Estimates, from a fitted model

# ML-estimated band gap [electron volts]; ML-estimated melting point [K]; ML-estimated formation enthalpy [eV/atom]
KGeP is 1.27 960 -0.42
HgCs4I6 (space group P4/mnc, No. 128) is 3.28 730 -1.4
Ba0.9Eu0.1ZrSe3 is 1.06 1600 -1.9
Cu2SrCrO6 is 1.64 1200 -1.7
TmIn6O8 (space group R-3) is 2.01 1700 -2.0
Cd0.75In2.1Ag0.1Li0.1Te4 is 1.02 1000 -0.44
Dy4BaSe7 is 1.78 1900 -2.2
Ba0.95F2Sr0.05 is 10.41 1600 -4.2
Rb2AgBiCl6 (space group Fm-3m) is 2.68 770 -1.5
Pb0.4Ca0.3Ba0.3Mo0.97Te0.03O4 (space group I41/a) is 3.54 1500 -2.3
Li2Re0.86Ru0.14O3 is 1.02 1400 -2.0
Tl0.8In0.94Sn0.06Se2 is 1.68 960 -0.56
In0.21Ga0.79As is 1.13 1300 -0.38
Sb2.36As0.64S2 (space group C2/m, No. 12) is 1.00 850 -0.22
HgCsGeSe3 is 2.03 820 -0.66
CuCsI3 (space group C2/m, No. 12) is 1.39 700 -0.9